Learned estimates of DFT results for known or invented materials

Ga2GeSe in I-42d, (110) surface; ML-r2SCAN+rVV10; ionization energy 5.1 eV
LaAl0.75Sc0.25O3/LaAlO3 on CaTiO3(001); an ML model of a dielectric-dependent hybrid+SOC (remark: this method failed a lab check); electron barrier from the first layer into the second -0.4 eV
Ti4AlO2 in P6_3/mmc; ML-r2SCAN; shear modulus 105 GPa
Li5Mg4 in P-3m1; ML-r2SCAN+rVV10; energy of formation 0.0 eV/atom
β-Al0.75In0.5Ga0.75O3/β-AlGaO3 on β-Al1.25In0.5Ga0.25O3(001); an ML model of a dielectric-dependent hybrid+SOC (remark: this method failed a lab check); electron barrier from the first layer into the second 0.8 eV
monolayer MoS2 on Cu3Au(111); ML-r2SCAN+rVV10 with HSE06 band edges (remark: this method failed a lab check); electron barrier 0.5 eV
InAs0.4375P0.5625/Al0.8125Ga0.1875Sb on AlSb(110); ML-HSE06+SOC (remark: this method failed a lab check); electron barrier from the first layer into the second 1.4 eV
K2HfF6 in Fm-3m; ML-r2SCAN; mean electron mass 0.6 m_e
a-Ta23.8Ga6.7O69.5; ML-r2SCAN+rVV10 (remark: a learned potential made the glass); density 7.0 g/cm³
La21Tb5Co6Bi9Sb3 in Cmmm; ML-r2SCAN+rVV10; shear modulus 29 GPa
Li8Ta3Fe3Ge6 in I4_1/amd, (0 0 1) facet; ML-r2SCAN; work function 2.9 eV
P-3m1 TiTe2(0001) on P-1 HfZrO4(101) [baddeleyite (-101)]; ML-r2SCAN+rVV10 with HSE06 band edges (remark: this method failed a lab check); electron barrier 3.1 eV